{"compound": "ScCuB5O10", "space_group": "P21/c", "method": "ML-r2SCAN meta-GGA", "splitting between the top valence band and the next same-spin band [eV]": 0.001}
{"compound": "trigonal Ba4Mn3TcCl16", "space_group": "P31m", "method": "ML-r²SCAN+rVV10", "splitting between the top valence band and the next same-spin band [eV]": 0.027}
{"compound": "monoclinic Li5Fe3O8", "space_group": "C2", "method": "ML-r²SCAN+U", "splitting between the top valence band and the next same-spin band [eV]": 0.188}
{"compound": "orthorhombic VAsO4F", "space_group": "P212121", "method": "ML-r²SCAN+U", "splitting between the top valence band and the next same-spin band [eV]": 0.000}
{"compound": "HfV2O5", "space_group": "P-1", "method": "ML-r²SCAN+U", "splitting between the top valence band and the next same-spin band [eV]": 0.017}
{"compound": "monoclinic Ca2TbRuO6", "space_group": "P21/c", "method": "ML-r2SCAN meta-GGA", "splitting between the top valence band and the next same-spin band [eV]": 0.047}
{"compound": "trigonal ZrMn2CdTe2O12", "space_group": "P312", "method": "ML-r²SCAN+U", "splitting between the top valence band and the next same-spin band [eV]": 0.043}
{"compound": "tetragonal CsAgCoSe2", "space_group": "I-4m2", "method": "ML-r2SCAN meta-GGA", "splitting between the top valence band and the next same-spin band [eV]": 0.097}
{"compound": "monoclinic C4Li8MnBr2O6", "space_group": "C2/c", "method": "ML-r²SCAN+U+rVV10", "splitting between the top valence band and the next same-spin band [eV]": 0.009}
{"compound": "monoclinic Ga2AlCrS6", "space_group": "C2/c", "method": "ML-r2SCAN meta-GGA", "splitting between the top valence band and the next same-spin band [eV]": 0.014}
{"compound": "VInTiF6", "space_group": "C2/c", "method": "ML-r²SCAN+U", "splitting between the top valence band and the next same-spin band [eV]": 0.002}
{"compound": "triclinic Nd3RuO7", "space_group": "P1", "method": "ML-r2SCAN meta-GGA", "splitting between the top valence band and the next same-spin band [eV]": 0.018}
{"compound": "monoclinic Sr2Bi2ZnMnO8", "space_group": "C2/m", "method": "ML-r²SCAN+U", "splitting between the top valence band and the next same-spin band [eV]": 0.058}
{"compound": "monoclinic K2CaV4O12", "space_group": "P21/c", "method": "ML-r²SCAN+U", "splitting between the top valence band and the next same-spin band [eV]": 0.000}
{"compound": "rhombohedral Zn2V3O8", "space_group": "R-3m", "method": "ML-r2SCAN meta-GGA", "splitting between the top valence band and the next same-spin band [eV]": 0.021}
{"compound": "CuSO3", "space_group": "Pbca", "method": "ML-r2SCAN meta-GGA", "splitting between the top valence band and the next same-spin band [eV]": 0.001}